Output of a DFT surrogate for real and hypothetical materials (not first-principles results):

According to ML-r2SCAN+rVV10, Sn(101)/HfSe2 monolayer has a unrelaxed work of separation of 0.39 J/m².
At the ML-r2SCAN+rVV10 level, Ru(10-11)/WSe2 monolayer shows a unrelaxed work of separation of 1.33 J/m².
At the ML-r2SCAN+rVV10 level, monolayer Bi2Se3 on Cu(111) shows a unrelaxed work of separation of 1.09 J/m².
According to ML-r2SCAN+rVV10, monolayer PtTe2 on Mo(111) has a unrelaxed work of separation of 2.62 J/m².
At the ML-r2SCAN+rVV10 level, Ir(110)/MoSi2N4 monolayer shows a unrelaxed work of separation of 0.77 J/m².
According to ML-r2SCAN+rVV10, NbC(100)/MoTe2 monolayer has a unrelaxed work of separation of 0.74 J/m².
According to ML-r2SCAN+rVV10, Sb(0001)/PtTe2 monolayer has a unrelaxed work of separation of 0.31 J/m².